Estimates, from a fitted model

For each compound: ML-estimated polycrystalline bulk modulus [GPa]; ML-estimated Debye θ [K]; ML-estimated volume per atom V₀ [Å³]
GdGaSb2 = 66, 227, 25.7
GdPd3B0.329C0.021 = 150, 252, 16.25
Ti0.9Hf0.1C0.96 (titanium hafnium carbide) = 240, 837, 10.81
Mg-Al compound MgAl = 52, 407, 19.65
C2CuNiO6 = 100, 513, 9.37
Zr-Cu-Al compound Zr1.5Cu2Al1.5 [P42/mnm, #136] = 120, 395, 15.98
IrWO4 = 260, 396, 11.15
TbTe5 = 31, 144, 32.8
Dy2O7Te2 = 90, 313, 14.78
GdO0.3Pd2.7P0.44 [Pm-3m] = 140, 236, 16.29
cobalt trichloride = 23, 228, 21.5
TiC0.9009N0.0091 = 240, 936, 10.65
Ba5Cr3Au4O20 = 52, 227, 16.53
Ba2In3O2P2 = 61, 247, 23.1
EuBr2 [Pnma] = 28, 160, 31.5
K6ZnSn2 = 14, 168, 40.3